formula  space group  method  estimated energy gap [eV]
ordered LuI2.5Cl0.5  #5  ML-r²SCAN  3.42